- CsPa3O2N4 (P4/mmm): ML-DFT-r2SCAN shear modulus 57 GPa